Machine-learning estimates for materials that may not exist

ML-r2SCAN with HSE06 band edges run on Ac2SrTiO6 (space group R-3), La on Ti's site, in the growth that favours it most (remark: further charges may be stable) finished: ΔHf (EF = E_VBM + Eg/2) = 0.7 eV
ML-DFT (r2SCAN) run on amorphous Sn45Ga45Zn10 oxide (remark: a learned potential made the glass) finished: εs = 13
ML-r2SCAN+rVV10 run on non-crystalline Si20.2B10.1Sr7.1O62.6 (remark: a learned potential made the glass) finished: gravimetric density = 2.7 g/cm³
ML-r2SCAN+rVV10 with HSE06 band edges run on Pd(111) on Al2O3(11−20) (corundum structure) finished: n-type SBH = 3.8 eV
ML-DFT (r2SCAN) run on BP(110)–LuSi interface finished: interfacial energy = 0.8 J/m2
an ML model of a dielectric-dependent hybrid + spin-orbit coupling run on CaSnO3/BaHfxGe1−xO3 (x = 0.25) on K0.5Ag0.5NbO3(001) (remark: this method failed a lab check) finished: conduction-band edge of BaHf0.25Ge0.75O3 above that of CaSnO3 = -0.5 eV
ML-r2SCAN+rVV10 run on H5IO6 (space group P21/c) finished: hole mass = 12 m_0
ML-DFT (r2SCAN) run on mercury beryllium sulfide HgBe2S3 (space group Fdd2), Hg–Be antisite pair, charge: 0 finished: formation energy of a close antisite pair = 0.4 eV
ML-hybrid DFT (HSE06) run on C10H11NO8Zn(100) (space group P21), from the bulk band edges finished: E_vac − E_VBM = 6.9 eV
ML-r2SCAN+rVV10 with HSE06 band edges run on sodium copper antimonide Na2CuSb (space group Cmcm), Cu self-interstitial (Cu_i) (remark: further charges may be stable) finished: (0/1+) donor level above the valence band = 0.9 eV
an ML model of a dielectric-dependent hybrid + spin-orbit coupling run on LaScO3/PbSnO3 on LaGaO3(001) (remark: this method failed a lab check) finished: valence-band edge of LaScO3 above that of PbSnO3 = -0.5 eV
ML-r2SCAN+D3 run on non-crystalline germanium-arsenic-tellurium-selenium (40 at.% Ge, 20 at.% As, 25 at.% Te and 15 at.% Se) (remark: a learned potential made the glass) finished: per-atom formation energy = 0.0 eV per atom
ML-DFT (r2SCAN) run on Pb3Zr/SiO2 (remark: a learned potential made the glass; this method failed a lab check) finished: effective metal work function = 4.0 eV
ML-r2SCAN+U and HSE06 run on cerium plutonium oxide Ce3PuO8 (space group R-3m) finished: static relative permittivity = 25
ML-r2SCAN+U+rVV10 run on Ni3SnO5 (space group P-1), (-112) surface finished: surface energy = 1.5 J/m2
ML-r2SCAN+rVV10 run on non-crystalline Zr17.7Al15.2La9.3O29.5N28.4 (remark: a learned potential made the glass) finished: gravimetric density = 5.0 g/cm³